Estimates for ideal, clean interfaces

When TiAl(101) on TiC(001) (rock salt structure) is calculated with ML-predicted r²SCAN+rVV10 (remark: this method has passed no lab check, and failed one on pairs that react), the reversible work per unit area to separate the interface into two free surfaces is 2.89 J/m².
We ran ML-predicted r²SCAN+rVV10 on a film of GeSe(001) on SnO(001) and found that its work per unit area to separate the interface into two free surfaces is 0.34 J/m².
When a film of Tm2O2S(01-11) on K2PtS2(001) is calculated with ML-predicted r²SCAN+rVV10, the work per unit area to separate the interface into two free surfaces is 0.41 J/m².
When Fm-3m SnF3(100) on Fm-3m NaBr(110) is calculated with ML-predicted r²SCAN+rVV10, the work per unit area to separate the interface into two free surfaces is 0.47 J/m².
When a film of Ti(10-11) on hexagonal MoS2(0001) is calculated with ML-predicted r²SCAN+rVV10 (remark: this method failed a lab check: work of separation), the work per unit area to separate the interface into two free surfaces is 2.67 J/m².
We ran ML-predicted r²SCAN+rVV10 on a film of Pd(110) on InGaSb2(100) [zincblende (110)] (remark: this method failed a lab check: work of separation) and found that its work per unit area to separate the interface into two free surfaces is 2.9 J/m².
We ran ML-predicted r²SCAN+rVV10 on a film of GeSb2Te4(0001) on TlCl(110) and found that its work per unit area to separate the interface into two free surfaces is 0.3 J/m².
When a film of NbP(001) on TbTe(100) is calculated with ML-predicted r²SCAN+rVV10, the work per unit area to separate the interface into two free surfaces is 2.09 J/m².
When a film of Fe3C(010) on PrHg(111) is calculated with ML-predicted r²SCAN+rVV10, the work per unit area to separate the interface into two free surfaces is 2.57 J/m².
We ran ML-predicted r²SCAN+rVV10 on Fd-3m YPt2(100) on Fm-3m Co2MnSi(110) and found that its work per unit area to separate the interface into two free surfaces is 3.25 J/m².
We ran ML-predicted r²SCAN+rVV10 on a film of Si3Ge(112) [diamond structure (110)] on ZnF2(100) and found that its work per unit area to separate the interface into two free surfaces is 1.55 J/m².
When WO3(001) (monoclinic tungsten trioxide structure) covered by Nb(110) is calculated with ML-predicted r²SCAN+rVV10 (remark: this method failed a lab check: a work of adhesion's change between two substrates), the reversible work per unit area to separate the interface into two free surfaces is 2.69 J/m².